Rough figures, taken from calculations and perturbed at random.

Note that the approximate HSE06 binding energy (positive if they attract) (F_O(+1) + N_O(0) → F_O–N_O(+1)) for a nearest-neighbor N_O–F_O pair in sinoite (Si2N2O) is about -0.18 eV.
Note that the approximate HSE06 binding energy (positive if they attract) (Fermi level at the host's own trapped hole's level) for Al on Zr's site next to N on O's site in monoclinic ZrO2 (P21/c) (remark: Al_Zr–N_O(+6) has rearranged away from the named sites; Al_Zr–N_O(+6) may not be converged; the host may rearrange around Al_Zr(+1)) is 3.3 eV.
Based on approximate HSE06, the binding energy (positive if they attract) (Hf_La(+1) + N_O(+4) → Hf_La–N_O(+5)) for a nearest-neighbor N_O–Hf_La pair in hexagonal La2O3 (P-3m1) (remark: Hf_La–N_O(+5) may not be converged; N_O(+4) may not be converged) is estimated at about 0.16 eV.
For the binding energy (positive if they attract) (Ge_La(+1) + Zr_La(+1) → Ge_La–Zr_La(+2)) of Ge on La's site next to Zr on La's site in hexagonal La2O3 (P-3m1), approximate PBE0 yields 0.33 eV.
Approximate HSE06 puts the binding energy (positive if they attract) (F_i(0) + H_i(+1) → F_i–H_i(+1)) for a nearest-neighbor H_i–F_i pair in alpha-quartz SiO2 (remark: F_i can rearrange into a lower defect) at 0.4 eV.
The approximate PBE0 functional places the binding energy (positive if they attract) (Y_Ca(-1) + Y_Ca(-1) → Y_Ca–Y_Ca(-2)) for Y on Ca's site next to Y on Ca's site in CaF2 (Fm-3m) (remark: the host may rearrange around Y_Ca–Y_Ca(-2); the host may rearrange around Y_Ca(-1)) at 0.72 eV.
